Machine-learning estimates, not calculations

1. monoclinic HfO2, As on the O sublattice with the Mg_Hf substitutional defect as its nearest neighbour: ML-estimated HSE06 binding energy (attraction positive) for As_O(-1) + Mg_Hf(-2) → As_O–Mg_Hf(-3) -0.19 eV
2. bixbyite In2O3, C_O-Cr_i complex: surrogate HSE06 neutral binding energy 1.73 eV
3. wurtzite GaN in P63mc, nearest-neighbor pair of a gallium interstitial and molybdenum on the gallium site: ML-HSE06 binding energy (positive if they attract) (Mo_Ga(0) + Ga_i(+1) → Mo_Ga–Ga_i(+1)) 1.58 eV
4. theta-Al2O3, substitutional Zn on the Al site adjacent to Al occupying one O site: estimated HSE06 complex binding energy with E_F at the valence band's top 2.58 eV